# Neural-network predictions (not calculations)

When the (221) surface of Pt5GaAl2 [Cmmm] is calculated with an ML model of the study of adsorption in HSE06 (starting from r2SCAN's structures), the HSE06 adsorption energy of CO is -1.53 eV.
We ran ML-r²SCAN on Pt2ScInTe5(0001) [P3m1] and found that its energy of hydrogen adsorption with the regularized-restored SCAN (r²SCAN) functional is 0.42 eV.
When Mg3MnIr2(111) [Fd-3m] is calculated with ML-RPBE, the NH2 adsorption energy (RPBE) is -0.63 eV.
We ran ML-RPBE on the (301) surface of Pt4Ga5 [I4/mmm] and found that its RPBE adsorption energy of S is -0.55 eV.